Values estimated by a neural network.

1. LaScO3/LaSc0.75Al0.25O3 heterojunction (substrate: LaInO3(001)): an ML model of a dielectric-dependent hybrid + spin-orbit coupling (remark: this method failed a lab check) electron barrier from the first layer into the second 0.1 eV
2. orthorhombic LaNi2Ge27 [#47]: ML-PBEsol bulk modulus 72 GPa